Estimates, from a fitted model

Columns: ML-estimated band gap [eV]; ML-estimated electronic dielectric constant; ML-estimated bulk modulus B [GPa]; ML-estimated highest phonon frequency [wavenumbers]; ML-estimated enthalpy of formation [eV/atom]
Rb₂HgSb₄S₈ | 1.99 7.0 22.2 351 -0.55
AgIn₀.₉₆Ga₀.₀₄Se₂ | 1.30 7.3 44.7 227 -0.47
CuBi(PS3)2 | 1.48 8 32.5 543 -0.33
KSe₂NO₄F₂ | 3.75 2.9 18.3 1188 -1.09
Ba₀.₈Sr₀.₂AlSiH | 0.64 12 45.5 1212 -0.51
ZnY₂S₃.₅₇Se₀.₄₃ | 2.61 5.4 72 357 -1.98
Li₂SiS₂.₃₇Se₀.₆₃ | 3.78 4.2 38.4 579 -1.20
Rb₂AgAuBr₅.₅₂Cl₀.₄₈ | 1.46 8 17.7 251 -1.02
SbSF | 2.44 6.3 25.7 406 -1.20
Rb2TeGeO6 | 4.05 3.0 63 804 -1.78
CdGe₀.₄Si₀.₆As₂ | 1.12 12 72 393 -0.16
Si₆Sn₃Bi₂O₁₈ | 3.75 3.3 96 1086 -2.46
NaTi₂Bi₄I₉O₃₃ | 3.10 4.9 44.8 830 -0.92
tetragonal K₂Ti₃O₈ (P4bm) | 2.99 3.8 84 873 -3.00
CsCd₀.₉₅Mg₀.₀₅Br₃ | 4.04 3.3 20.2 213 -1.57
Te0.6S0.4 | 1.19 14 18.0 295 0.00
KIO2 | 2.56 3.2 25.1 697 -1.08
ZnPO3 | 5.87 3.1 90 1083 -2.21
CeFeO3 | 1.72 5.9 166 616 -2.88
NaNdO₂ | 5.09 3.6 85 447 -2.97
Rb₂SI₆ | 1.51 5.9 13.5 260 -0.68
Cs2Zn(GeSe3)2 | 2.21 4.9 17.2 318 -0.85
Bi₀.₀₄La₁.₉₆MoO₅ | 0.95 4.9 127 763 -3.16
Mg3(B25N4)2 | 2.76 6.4 204 1223 -0.42
Al(CuTe)₃ | 1.33 9 50 302 -0.35
K₀.₇₅Na₀.₅Pr₇.₂₅Sr₃.₅Se₁₅ | 2.16 7.0 54 219 -2.15
Ga0.42As1.58Te0.3 | 1.02 13 40.6 291 -0.22
Rb₂AgICl₂ | 3.54 3.1 18.2 196 -1.56
Cs₃Ta₂AsSe₁₁ | 1.48 5.8 16.5 325 -0.83
KVCl₂O₈ | 3.24 3.0 16.7 1128 -0.78
CsSn0.15Ge0.85Br3 | 2.35 4.9 14.2 208 -1.29
ZrNaTe₃Cu | 0.44 12 32.4 211 -0.85